Estimates, from a fitted model

Columns: ML-estimated forbidden gap [electron volts]; ML-estimated melting point T_m [K]
Na₄Si (sodium silicide) is 1.04, 726
BaLi₂ZrS₄ (barium lithium zirconium sulfide) is 3.06, 1574
HfSeS is 1.51, 1685
Ga₁.₇₂Sn₀.₂₈O₃ (gallium tin oxide) is 4.68, 1803
Zn₀.₈₆Sr₀.₁₄Se (zinc strontium selenide) is 2.56, 1536
Lu(OH)₃ is 5.67, 987
rhombohedral TlBiSeO₀.₄S₀.₆ (R3̄m, #166) is 0.44, 940
TaS2F is 1.57, 1248
K₄Rb₁.₂Cs₁.₈Se₁₅ (potassium rubidium cesium selenide) is 1.82, 724
H₁₆Se₂C₂₈Br₄O₂ is 1.83, 551
K₆AlTe₄Cl is 2.89, 1030
KTi2InO6 is 3.40, 1673
HfFe₂Si (hafnium iron silicide) is 0.46, 2033
Pb0.8Ba0.2O is 2.56, 1219
CsGdMgS₃ (cesium gadolinium magnesium sulfide) is 3.92, 1645
LaTmV2SiO10 is 3.45, 1767
Sr₂LaNbO₆ (strontium lanthanum niobium oxide) is 3.99, 2433
Ge₀.₁Pb₀.₇₈Se₀.₉S₀.₂₂ is 0.87, 931
Rb₂ZrGe₂PdSe₈ is 1.45, 987
La1.2Y0.8O3 is 5.35, 2474
Cs₂Cd₃O₄ (cesium cadmium oxide) is 2.52, 1248
cubic Cs₀.₉₅K₀.₀₅Cl (cesium potassium chloride) (Pm3̄m, #221) is 8.11, 887
VAg₂AsO₆ is 2.34, 917
cubic AlBr (aluminum bromide) (F4̄3m, #216) is 2.18, 694
Tl₂CoGeS₄ is 1.88, 997
PbCuSeF is 1.61, 1077
K₂Be₀.₈₅Ni₀.₁₅Si₂Se₆ is 2.22, 992
BaIn₂PbSe₆ (barium indium lead selenide) is 1.61, 1087
Sb₈Si₆Sr is 0.66, 926
SnSiTe₂.₄Se₀.₆ is 0.81, 841
C3Tl2Cl4O20 is 5.14, 394
K₂SrCl₄ (potassium strontium chloride) is 7.56, 967